Surrogate-model predictions

P63/mmc Lu(10-11) on R-3m HgIn(10-14) by surrogate r2SCAN+rVV10 => separation work 2.57 J/m²
wolframite-type zinc tungstate (010) on rhombohedral copper gallium oxide (01-12) by surrogate r2SCAN+rVV10 => separation work 0.59 J/m²
Fm-3m Al(100) on I4/mcm Mo2B(001) by surrogate r2SCAN+rVV10 => separation work 4.37 J/m²
Pnma TiSi(210) on R-3m PdCoO2(01-15) by surrogate r2SCAN+rVV10 => separation work 3.16 J/m²
hexagonal titanium diboride (10-11) on monoclinic CuAl (001) by surrogate r2SCAN+rVV10 => separation work 2.7 J/m²
Im-3m Nb(110) on Cmcm TiSi2(001) by surrogate r2SCAN+rVV10 => separation work 4.32 J/m²
trigonal AgScSe2 (0001) on cubic germanium (111) by surrogate r2SCAN+rVV10 => separation work 1.05 J/m²
cubic scandium trialuminide (110) on tetragonal AlInAs2 (001) [zincblende (100)] by surrogate r2SCAN+rVV10 (remark: this method failed a lab check: work of separation) => separation work 1.66 J/m²
cubic ceria (111) on cubic beryllium sulfide (110) by surrogate r2SCAN+rVV10 => separation work 1.24 J/m²
body-centered cubic molybdenum (110) on tetragonal nickel fluoride (100) by surrogate r2SCAN+rVV10 (remark: this method failed a lab check: work of separation) => separation work 1.08 J/m²
B2 TbZn (100) on B2 PrHg (110) by surrogate r2SCAN+rVV10 => separation work 2.39 J/m²
hexagonal LaGa2 (0001) on A15 Nb3Au (111) by surrogate r2SCAN+rVV10 => separation work 4.01 J/m²
Im-3m Na(111) on C2/m Ni3Sn4(100) by surrogate r2SCAN+rVV10 => separation work 1.43 J/m²
hexagonal Zr3Al3C5 (0001) on tetragonal barium titanate (100) by surrogate r2SCAN+rVV10 (remark: this method failed a lab check: work of separation) => separation work 2.62 J/m²
cubic LaZn (100) on CrB-type nickel monoboride (111) by surrogate r2SCAN+rVV10 => separation work 2.91 J/m²
tetragonal diiron boride (001) on ferroelectric orthorhombic hafnium oxide (100) by surrogate r2SCAN+rVV10 (remark: this method failed a lab check: work of separation) => separation work 2.04 J/m²
Im-3m Cs(111) on Fd-3m Pd13Te3(111) by surrogate r2SCAN+rVV10 => separation work 1.52 J/m²
face-centered cubic palladium (111) on hexagonal tungsten mononitride (10-10) by surrogate r2SCAN+rVV10 => separation work 2.42 J/m²
CsCl-type TbMg (110) on orthorhombic cadmium diphosphide (110) by surrogate r2SCAN+rVV10 (remark: this method failed a lab check: work of separation) => separation work 1.76 J/m²
cubic cadmium selenide (111)A on cubic magnesium germanide (111) by surrogate r2SCAN+rVV10 => separation work 1.13 J/m²
I4/mcm CoSn2(110) on Pm-3m PrHg(100) by surrogate r2SCAN+rVV10 => separation work 2.82 J/m²
cubic LaPt2 (110) on orthorhombic nickel germanide (101) by surrogate r2SCAN+rVV10 => separation work 2.99 J/m²
monoclinic PbTi3O7 (001) on cubic zinc sulfide (110) by surrogate r2SCAN+rVV10 => separation work 0.5 J/m²
monoclinic Ni3Sn4 (100) on hexagonal tungsten carbide (10-11) by surrogate r2SCAN+rVV10 => separation work 3.53 J/m²
orthorhombic vanadium monoboride (010) on trigonal lanthanum oxyselenide (0001) by surrogate r2SCAN+rVV10 (remark: this method failed a lab check: work of separation) => separation work 1.84 J/m²
Fm-3m ThN(111) on Ccce AuSn4(001) by surrogate r2SCAN+rVV10 => separation work 2.44 J/m²
indium (101) coating on calcium tungstate (112) (scheelite structure) by surrogate r2SCAN+rVV10 (remark: this method failed a lab check: a work of adhesion's change between two substrates) => ideal work of separation (W_sep) 0.43 J/m²
tetragonal tellurium dioxide (101) on rhombohedral ferric oxide (0001) by surrogate r2SCAN+rVV10 => separation work 1.21 J/m²
Pmc21 ScAlN2(100) [wurtzite (11-20)] on Pnna BiTaO4(010) by surrogate r2SCAN+rVV10 => separation work 1.62 J/m²
tetragonal titanium diantimonide (101) on tetragonal copper gallium diselenide (110) by surrogate r2SCAN+rVV10 (remark: this method failed a lab check: work of separation) => separation work 1.02 J/m²
P63/mmc Nd(0001) on P63/mmc RhTe(10-10) by surrogate r2SCAN+rVV10 => separation work 2.62 J/m²
lead (111) coating on disilicon dinitride oxide (110) (sinoite structure) by surrogate r2SCAN+rVV10 (remark: this method failed its lab check) => ideal work of separation (W_sep) 0.86 J/m²